Predictions of a model fitted to DFT for possibly hypothetical materials (not calculations).

With ML-r2SCAN meta-GGA, we obtain for largely disordered Ti₃Ba on a HfO₂ substrate (remark: a learned potential made the glass; this method failed a lab check) an effective work function of 3.32 eV.
With ML-r2SCAN meta-GGA, we obtain for TcBa on amorphous ZrO2 (remark: a learned potential made the glass; this method failed a lab check) an effective work function of 3.55 eV.
Calculations on Sc₃Mo on a ZrO₂ substrate with ML-r2SCAN meta-GGA (remark: a learned potential made the glass; this method failed a lab check) yield an effective work function of 3.58 eV.
With ML-r2SCAN meta-GGA, we obtain for crystalline IrZrC2 on amorphous HfSiO4 with 2 O/nm² between them (remark: a learned potential made the glass; this method failed a lab check) an effective work function of 4.50 eV.
Calculations on crystalline HfAgN2 on amorphous ZrO2 with 2 O/nm² between them with ML-r2SCAN meta-GGA (remark: a learned potential made the glass; this method failed a lab check) yield an effective work function of 4.03 eV.
With ML-r2SCAN meta-GGA, we obtain for crystalline Re on a HfO₂ substrate, interfacial oxygen 7 nm⁻² (remark: a learned potential made the glass; this method failed a lab check) an effective work function of 4.95 eV.
Calculations on Co₃Ru on a HfO₂ substrate with ML-r2SCAN meta-GGA (remark: a learned potential made the glass; this method failed a lab check) yield an effective work function of 4.33 eV.
Calculations on Ba₃La on a ZrO₂ substrate with ML-r2SCAN meta-GGA (remark: a learned potential made the glass; this method failed a lab check) yield an effective work function of 3.56 eV.
With ML-r2SCAN meta-GGA, we obtain for GaMo on a SiO₂ substrate (remark: a learned potential made the glass; this method failed a lab check) an effective work function of 4.29 eV.
Calculations on Pt₃Cu on a HfO₂ substrate with ML-r2SCAN meta-GGA (remark: a learned potential made the glass; this method failed a lab check) yield an effective work function of 4.93 eV.
With ML-r2SCAN meta-GGA, we obtain for Ga₃Ir on an Al₂O₃ substrate, interfacial oxygen 4.5 nm⁻² (remark: a learned potential made the glass; this method failed a lab check) an effective work function of 4.58 eV.
With ML-r2SCAN meta-GGA, we obtain for largely disordered Hf3Al on amorphous ZrO2 (remark: a learned potential made the glass; this method failed a lab check) an effective work function of 3.63 eV.
Calculations on crystalline Co on amorphous HfO2 with 7 O/nm² between them with ML-r2SCAN meta-GGA (remark: a learned potential made the glass; this method failed a lab check) yield an effective work function of 5.51 eV.
Calculations on RuSn on a SiO₂ substrate with ML-r2SCAN meta-GGA (remark: a learned potential made the glass; this method failed a lab check) yield an effective work function of 4.36 eV.
With ML-r2SCAN meta-GGA, we obtain for WCr on an Al₂O₃ substrate (remark: a learned potential made the glass; this method failed a lab check) an effective work function of 4.06 eV.
Calculations on Bi₃Ba on a SiO₂ substrate with ML-r2SCAN meta-GGA (remark: a learned potential made the glass; this method failed a lab check) yield an effective work function of 3.18 eV.
Calculations on Sr₃Ti on a ZrO₂ substrate with ML-r2SCAN meta-GGA (remark: a learned potential made the glass; this method failed a lab check) yield an effective work function of 3.55 eV.
With ML-r2SCAN meta-GGA, we obtain for crystalline Ta3ZrC4 on amorphous Al2O3 (remark: a learned potential made the glass; this method failed a lab check) an effective work function of 3.80 eV.
With ML-r2SCAN meta-GGA, we obtain for Au₃La on a ZrO₂ substrate (remark: a learned potential made the glass; this method failed a lab check) an effective work function of 3.76 eV.
Calculations on Ta₃Sr on a SiO₂ substrate with ML-r2SCAN meta-GGA (remark: a learned potential made the glass; this method failed a lab check) yield an effective work function of 2.92 eV.
With ML-r2SCAN meta-GGA, we obtain for Cr₃Mo on an Al₂O₃ substrate, interfacial oxygen 2 nm⁻² (remark: a learned potential made the glass; this method failed a lab check) an effective work function of 4.17 eV.
Calculations on Sb₃Pd on a HfSiO₄ substrate, interfacial oxygen 2 nm⁻² with ML-r2SCAN meta-GGA (remark: a learned potential made the glass; this method failed a lab check) yield an effective work function of 5.10 eV.
With ML-r2SCAN meta-GGA, we obtain for Mo₃Lu on a HfO₂ substrate, interfacial oxygen 2 nm⁻² (remark: a learned potential made the glass; this method failed a lab check) an effective work function of 3.61 eV.
With ML-r2SCAN meta-GGA, we obtain for In₃Cu on a ZrO₂ substrate (remark: a learned potential made the glass; this method failed a lab check) an effective work function of 4.03 eV.
Calculations on TaTc on amorphous Al2O3 with 7 O/nm² between them with ML-r2SCAN meta-GGA (remark: a learned potential made the glass; this method failed a lab check) yield an effective work function of 4.62 eV.
Calculations on crystalline MoHfC2 on amorphous SiO2 with ML-r2SCAN meta-GGA (remark: a learned potential made the glass; this method failed a lab check) yield an effective work function of 3.95 eV.
With ML-r2SCAN meta-GGA, we obtain for Hf₃Au on a SiO₂ substrate (remark: a learned potential made the glass; this method failed a lab check) an effective work function of 3.84 eV.
Calculations on largely disordered Cd on an Al₂O₃ substrate with ML-r2SCAN meta-GGA (remark: a learned potential made the glass; this method failed a lab check) yield an effective work function of 3.95 eV.
Calculations on Al₃Sc on a HfO₂ substrate with ML-r2SCAN meta-GGA (remark: a learned potential made the glass; this method failed a lab check) yield an effective work function of 3.47 eV.
Calculations on La₃Pd on a SiO₂ substrate with ML-r2SCAN meta-GGA (remark: a learned potential made the glass; this method failed a lab check) yield an effective work function of 3.12 eV.
Calculations on crystalline Nb₃Rh on a HfO₂ substrate with ML-r2SCAN meta-GGA (remark: a learned potential made the glass; this method failed a lab check) yield an effective work function of 3.89 eV.
Calculations on Ta₃Ti on a HfO₂ substrate, interfacial oxygen 2 nm⁻² with ML-r2SCAN meta-GGA (remark: a learned potential made the glass; this method failed a lab check) yield an effective work function of 3.75 eV.